Approximate values: calculated results with some random noise added.

For the conduction band lineup (WSi2N4 measured from GaSe) for a bilayer with WSi2N4 on top of GaSe, the approximate r2SCAN+rVV10 with HSE06 band edges value is about 0.4 eV.
In the approximate r2SCAN+rVV10 with HSE06 band edges description of GaS on GaTe, the conduction band lineup (GaS measured from GaTe) is -0.2 eV.
Based on approximate r2SCAN+rVV10 with HSE06 band edges, the conduction band lineup (PtSeTe measured from WSi2N4) for a bilayer with PtSeTe on top of WSi2N4 is estimated at about -0.93 eV.
Within approximate r2SCAN+rVV10 with HSE06 band edges, the conduction band lineup (LaOCl measured from In2Se3-tet) for a bilayer with LaOCl on top of In2Se3-tet comes to about 2.14 eV.
As for PtTeSe on InSe, the conduction band lineup (PtTeSe measured from InSe) with approximate r2SCAN+rVV10 with HSE06 band edges comes out at -0.3 eV.
For a bilayer with PtSSe on top of Mo0.75W0.25Te2, the conduction band lineup (PtSSe measured from Mo0.75W0.25Te2) expected from approximate r2SCAN+rVV10 with HSE06 band edges is about -0.2 eV.
For GeH on PtTeSe, the conduction band lineup (GeH measured from PtTeSe) expected from approximate r2SCAN+rVV10 with HSE06 band edges is about 0.85 eV.
The short answer is that the approximate r2SCAN+rVV10 with HSE06 band edges conduction band lineup (WSi2N4 measured from Mo0.25W0.75S2) for a bilayer with WSi2N4 on top of Mo0.25W0.75S2 is 0.5 eV.
Approximate r2SCAN+rVV10 with HSE06 band edges conduction band lineup (Mo0.5W0.5Te2 measured from InSe) for a bilayer with Mo0.5W0.5Te2 on top of InSe: about 0.21 eV.
Approximate r2SCAN+rVV10 with HSE06 band edges puts the conduction band lineup (HfNBr measured from MoS2) for a bilayer with HfNBr on top of MoS2 at 0.14 eV.
The entry for a bilayer with CdI2 on top of BiBrTe records the approximate r2SCAN+rVV10 with HSE06 band edges conduction band lineup (CdI2 measured from BiBrTe) as 0.38 eV.
For reference, the approximate r2SCAN+rVV10 with HSE06 band edges conduction band lineup (SnS2 measured from HfNI) for a bilayer with SnS2 on top of HfNI is about -1.57 eV.
What does approximate r2SCAN+rVV10 with HSE06 band edges give for the conduction band lineup (In2Se3-oct measured from ZrSe3) of a bilayer with In2Se3-oct on top of ZrSe3 (remark: unreliable, as it has next to no gap)? about -0.67 eV.
Result for a bilayer with SnO on top of BiOCl, approximate r2SCAN+rVV10 with HSE06 band edges level, conduction band lineup (SnO measured from BiOCl): 2.67 eV.
Note on BN on Bi2Te2S: conduction band lineup (BN measured from Bi2Te2S) with approximate r2SCAN+rVV10 with HSE06 band edges is 4.17 eV.
Evaluating the conduction band lineup (HgI2 measured from SnS) for a bilayer with HgI2 on top of SnS with approximate r2SCAN+rVV10 with HSE06 band edges gives about -1.0 eV.
For a bilayer with MoSi2N4 on top of PtSe2, the approximate r2SCAN+rVV10 with HSE06 band edges conduction band lineup (MoSi2N4 measured from PtSe2) is 0.48 eV.
We report the approximate r2SCAN+rVV10 with HSE06 band edges conduction band lineup (Ca(OH)2 measured from Bi2Te3) for a bilayer with Ca(OH)2 on top of Bi2Te3 as 3.8 eV.
